Fe58B29Si13 glass by ML-r2SCAN (remark: a learned potential made the glass) -> mass density 6.63 g cm⁻³
non-crystalline Fe38Ca38B11Mo13 by ML-r2SCAN (remark: a learned potential made the glass) -> mass density 3.86 g cm⁻³
64Bi2O3-19Ga2O3-17Al2O3 glass (mol%) by ML-r²SCAN+rVV10 (remark: a learned potential made the glass) -> mass density 7.31 g cm⁻³
Sn15S43Se42 glass by ML-r²SCAN+rVV10 (remark: a learned potential made the glass) -> mass density 3.62 g cm⁻³
Al0.76Ba0.1Si0.07Hf0.07O0.908N0.408 glass by ML-r²SCAN+rVV10 (remark: a learned potential made the glass) -> mass density 4.00 g cm⁻³
non-crystalline Ni63Zr14Ti17Ta6 by ML-r2SCAN (remark: a learned potential made the glass) -> mass density 8.45 g cm⁻³
non-crystalline Co47Zr53 by ML-r2SCAN (remark: a learned potential made the glass) -> mass density 7.50 g cm⁻³
amorphous Ga51Sn32Zn17 oxide by ML-r²SCAN+rVV10 (remark: a learned potential made the glass) -> mass density 5.86 g cm⁻³